Estimated by a model fitted to DFT

PtSn$_2$(110)/TiN(100) interface by ML-r²SCAN+rVV10 → work of separation 1 J/m²
film of La(001) on zabuyelite-structured Li$_2$CO$_3$(001) by ML-r²SCAN+rVV10 (remark: this method failed a lab check: a work of adhesion's change between two substrates) → work of separation 0.4 J/m²
RuP$_2$(010)/CuGaSe$_2$(103) interface by ML-r²SCAN+rVV10 → work of separation 1.1 J/m²
SmRh(111)/GaPO$_4$(0001) interface by ML-r²SCAN+rVV10 (remark: this method failed a lab check: work of separation) → work of separation 3.2 J/m²
Ibam SiSe2(110) on Cmcm Ta3N5(001) by ML-r²SCAN+rVV10 → work of separation 0.4 J/m²
β-Co(110)/Cr$_5$B$_3$(112) interface by ML-r²SCAN+rVV10 → work of separation 4.4 J/m²
NbSe$_2$(0001)/MnSb(10$\bar{1}$0) interface by ML-r²SCAN+rVV10 → work of separation 0.5 J/m²
I4/mmm ZrH2(112) on P3121 IrGe4(10-11) by ML-r²SCAN+rVV10 → work of separation 1.9 J/m²
NaH(100)/SrMg$_2$Sb$_2$(0001) interface by ML-r²SCAN+rVV10 → work of separation 0.6 J/m²
P6/mmm SrAg5(0001) on R-3m Sb(0001) by ML-r²SCAN+rVV10 → work of separation 1 J/m²
Pt$_3$Si(110)/Cu(100) interface by ML-r²SCAN+rVV10 → work of separation 3.5 J/m²
Pd$_4$S(100)/Ni$_3$C(11$\bar{2}$3) interface by ML-r²SCAN+rVV10 → work of separation 3.7 J/m²
Fm-3m Co(111) on P63mc CdSe(0001)A by ML-r²SCAN+rVV10 (remark: this method failed a lab check: work of separation) → work of separation 1.6 J/m²
NiAl(110)/Hf$_2$S(10$\bar{1}$0) interface by ML-r²SCAN+rVV10 → work of separation 2.5 J/m²
β-Co(100)/ScRh$_3$(110) interface by ML-r²SCAN+rVV10 → work of separation 3.8 J/m²
PbSb$_2$O$_6$(10$\bar{1}$1)/CaGeN$_2$(100) interface by ML-r²SCAN+rVV10 → work of separation 2.2 J/m²
TbMg(110)/SrGa$_4$O$_7$(001) interface by ML-r²SCAN+rVV10 (remark: this method failed a lab check: work of separation) → work of separation 2.5 J/m²
Pd(110)/BiOCl(001) interface by ML-r²SCAN+rVV10 (remark: this method failed a lab check: work of separation) → work of separation 0.8 J/m²
CoSi(111)/CaMg$_2$Sb$_2$(0001) interface by ML-r²SCAN+rVV10 (remark: this method failed a lab check: work of separation) → work of separation 1.9 J/m²
AuSn(0001)/hexagonal La(0001) interface by ML-r²SCAN+rVV10 → work of separation 3.3 J/m²
P6222 TaGe2(0001) on Cmcm CsCuO(110) by ML-r²SCAN+rVV10 (remark: this method failed a lab check: work of separation) → work of separation 0.5 J/m²
Ni$_3$S$_2$(10$\bar{1}$1)/CaF$_2$(111) interface by ML-r²SCAN+rVV10 (remark: this method failed a lab check: work of separation) → work of separation 0.3 J/m²
ZrTe$_3$(001)/NbIr(100) interface by ML-r²SCAN+rVV10 → work of separation 2.2 J/m²
Cu$_{15}$Si$_4$(100)/Mo$_2$N(001) interface by ML-r²SCAN+rVV10 → work of separation 3.1 J/m²
Fe(110)/AgCoO$_2$(0001) interface by ML-r²SCAN+rVV10 (remark: this method failed a lab check: work of separation) → work of separation 2.5 J/m²
film of La(001) on thortveitite-structured Sc$_2$Si$_2$O$_7$(110) by ML-r²SCAN+rVV10 (remark: this method failed a lab check: a work of adhesion's change between two substrates) → work of separation 1 J/m²
NbAs(101)/AuSn$_4$(010) interface by ML-r²SCAN+rVV10 → work of separation 1.7 J/m²
ScPd$_3$(111)/Mg(0001) interface by ML-r²SCAN+rVV10 → work of separation 2.6 J/m²
PrOI(001)/RbTmO$_2$(0001) interface by ML-r²SCAN+rVV10 → work of separation 0.2 J/m²
YIr$_2$(111)/AlGaN$_2$(010) [wurtzite (10-10)] interface by ML-r²SCAN+rVV10 (remark: this method failed a lab check: work of separation) → work of separation 2.5 J/m²
Cu$_2$CdSiTe$_4$(103)/NaRhO$_2$(0001) interface by ML-r²SCAN+rVV10 → work of separation 0.8 J/m²
TiIr$_3$(100)/WC(10$\bar{1}$1) interface by ML-r²SCAN+rVV10 → work of separation 5.4 J/m²